ML estimates for possibly hypothetical materials (not first-principles results).

With ML-r2SCAN with HSE06 band edges, we obtain for Ta_i in AlTaO4 (aluminum tantalate) in I41/a (remark: further charges may be stable) an ε(−/0) − Ev of 4.82 eV.

With ML-r2SCAN+rVV10 with HSE06 band edges, we obtain for I4/mmm SnF4(001) on P42/mnm Bi2MgO6(110) a band offset VBM(film) − VBM(substrate) of -2.69 eV.

Calculations on La2In2Tl in Cmmm with ML-PBEsol yield a G of 27.4 GPa.

With ML-r2SCAN+rVV10, we obtain for BaUP2S8 in P42/mbc (at 300 K) a monoisotopic lattice thermal conductivity of 1.58 W/m-K.

Calculations on non-crystalline Si0.33Te0.67 with ML-HSE06 (remark: a learned potential made the glass) yield a predicted bandgap energy with band tails omitted of 1.79 eV.

With ML-r2SCAN, we obtain for Na2S5 (sodium pentasulfide) in Pnma a hole effective mass of 2.33 m0.

Calculations on Cu3TaS4 in Pmn21 with ML-r2SCAN yield a hole effective mass of 1.38 m0.

Calculations on FeBrPt in Pnma with ML-r2SCAN+rVV10 yield a predicted band gap of 0.00 eV.

With ML-r2SCAN, we obtain for the amorphous SiO2/HfO2 interface with 10.9×10¹⁴ cations per cm² (50% Be, 50% Ce) added as an oxide layer (remark: a learned potential made the glass; this method failed a lab check; the HfO2 is largely crystalline) a Vt shift of -0.318 V.

With ML-r2SCAN with HSE06 band edges, we obtain for Se_P in ZnGeP2 (zinc germanium phosphide) in I-42d (remark: further charges may be stable) an ε(−/0) − Ev of 1.62 eV.

With ML-r2SCAN+D3, we obtain for non-crystalline Se-Ga (30 at.% Ga, balance Se) (remark: a learned potential made the glass) a formation energy per atom (ΔEf) of -0.39 eV atom⁻¹.

Calculations on Al0.875Ga0.125Sb/AlAs0.1875P0.25Sb0.5625 on GaSb(001) with ML-HSE06+SOC (remark: this method failed a lab check) yield a band offset CBM(second layer) − CBM(first layer) of -0.46 eV.

With ML-r2SCAN, we obtain for Au3Mg on amorphous ZrO2 (remark: a learned potential made the glass; this method failed a lab check) a gate electrode EWF of 4.11 eV.

Calculations on non-crystalline Ta0.34In0.04Te0.52S0.1 with ML-r2SCAN with HSE06's shift (remark: a learned potential made the glass; this method failed a lab check) yield a predicted optical band gap (Tauc) of 1.47 eV.

Calculations on fcc Au(111) on a hexagonal Li3P(0001) substrate, fit 2 with ML-r2SCAN+rVV10 (remark: this method failed a lab check) yield a work of interfacial separation of 1.18 J/m2.

Calculations on Ta(110) on top of SiC(110) (zinc blende type) with ML-r2SCAN+rVV10 with HSE06 band edges yield an n-type Schottky barrier of 0.51 eV.

With ML-r2SCAN, we obtain for a (011) slab of SiNF in P21/c (from the bulk band edges) an E_vac − E_VBM of 8.67 eV.

With ML-r2SCAN+rVV10, we obtain for non-crystalline silicon hafnium oxynitride (Hf/(Si+Hf) = 0.13, N/(N+O) = 0.39) (remark: a learned potential made the glass) a formation energy per atom (E_form) of -2.21 eV atom⁻¹.

With ML-r2SCAN+U and HSE06, we obtain for Ba4GaCoAs2O12 in P-1 a high-frequency dielectric constant of 3.80.

With ML-PBEsol, we obtain for C5O3N4 in C2/m a predicted band gap of 1.30 eV.

Calculations on the interface of In0.25Al0.125Ga0.625N with GaN (substrate: Al0.75Ga0.25N(0001)) with ML-HSE06+SOC (remark: this method failed a lab check) yield a band offset VBM(first layer) − VBM(second layer) of 0.23 eV.

With ML-HSE06, we obtain for BaAs2O6 in Pbcn a predicted band gap of 4.71 eV.

With ML-r2SCAN+rVV10, we obtain for non-crystalline Si0.54Mg0.35Ba0.11O1.54 (remark: a learned potential made the glass) a formation energy per atom (E_form) of -3.04 eV atom⁻¹.

With ML-HSE06+SOC, we obtain for the interface of Zn0.1875Cd0.8125S0.625Se0.375 with HgZnSe (Hg fraction 0.3125) (substrate: InP(001)) (remark: this method failed a lab check) a band offset VBM(first layer) − VBM(second layer) of -0.52 eV.